The numbers that follow are not calculations or measurements: all are machine-learned estimates of what the specified method would give. Some random noise has been added.

The interfacial dopant segregation energy obtained with ML-predicted r2SCAN meta-GGA for one C atom in an interstitial position at the junction of amorphous SixGe1−xO2 (x = 0.7) and Si(100) (remark: an idealized interface; a learned potential made the glass) is -0.46 eV.
The ML-predicted r2SCAN meta-GGA functional places the segregation energy per dopant atom for one Hf atom in an interstitial position in the interfacial region of Hf3Ge2 (U3Si2 type)/Si(100) (remark: an idealized interface) at -2.67 eV.
According to ML-predicted r2SCAN meta-GGA, the best-site segregation energy for an interstitial Ag atom at the buried interface of ZrCu5-covered Si(111) (remark: an idealized interface) equals -2.11 eV.
Note that the ML-predicted r2SCAN meta-GGA segregation energy (final minus initial energy as the dopant leaves the semiconductor interior for the best interface site) for one Al atom in place of a host Si atom placed at the ScNiSi (relaxed from COD 1523283)-on-Si(100) interface (remark: an idealized interface) is -1.1 eV.
Here the segregation energy (dopant energy at the best interface site minus that inside the semiconductor) for the Mo (bcc)/Si(111) interface with the Hf interstitial (remark: an idealized interface) is given by ML-predicted r2SCAN meta-GGA as -3.2 eV.
Estimated segregation energy for an interface between BaGe (relaxed from COD 2311050) and Si(100) containing S at an interstitial site (remark: an idealized interface) (ML-predicted r2SCAN meta-GGA): -4.6 eV.
The segregation energy (negative when the best interface site is more stable than a site inside the semiconductor) that ML-predicted r2SCAN meta-GGA assigns to an extra Al atom between lattice sites at the interface of CaGe (CrB type) on Si(100) (remark: an idealized interface) is -0.8 eV.
Estimated best-site segregation energy for one C atom in an interstitial position at an interface site in the Ni2Si/Ge(110) stack (remark: an idealized interface) (ML-predicted r2SCAN meta-GGA): -2.90 eV.
The table lists the ML-predicted r2SCAN meta-GGA interfacial dopant segregation energy for Cr at an interstitial site placed at the Zr5Ge3-on-Si(111) interface (remark: an idealized interface) as -2.54 eV.
Checked the ML-predicted r2SCAN meta-GGA interfacial dopant segregation energy for one S atom in place of a host Si atom at an interface site in the amorphous Ba0.8La0.2O1.1/Si(100) stack (remark: an idealized interface; a learned potential made the glass) and got about -3.4 eV.
Turning to Sn on a host lattice site placed at the Y (hcp)-on-Si(110) interface (remark: an idealized interface), the ML-predicted r2SCAN meta-GGA best-site segregation energy amounts to -0.49 eV.
Within ML-predicted r2SCAN meta-GGA, the segregation energy (negative when the best interface site is more stable than a site inside the semiconductor) for Zr at an interstitial site at the interface that Si(100) forms with amorphous Tb2O3 (remark: an idealized interface; a learned potential made the glass) comes to -2.8 eV.
For the segregation energy (dopant energy at the best interface site minus that inside the semiconductor) for the N_i defect at the plane of contact between RhSn2 and Si(100) (remark: an idealized interface), the ML-predicted r2SCAN meta-GGA value is -2.2 eV.
The table lists the ML-predicted r2SCAN meta-GGA interfacial segregation energy (energy at the preferred interface site, taking the semiconductor interior as zero) for interstitial Nb sitting between the Ir (fcc) film and the Si(111) surface (remark: an idealized interface) as about -2.9 eV.
In the ML-predicted r2SCAN meta-GGA description of Zr at an interstitial site at the interface between Y2In (relaxed from COD 1539401) and Si(111) (remark: an idealized interface), the segregation energy per atom (most stable interface position minus a position inside the semiconductor) is about -2.3 eV.
The dopant segregation energy (best interface site relative to the semiconductor interior, negative if the interface is preferred) for the La2Ni3/Si(110) heterointerface hosting a single Ti interstitial (remark: an idealized interface), according to ML-predicted r2SCAN meta-GGA, is -1.6 eV.
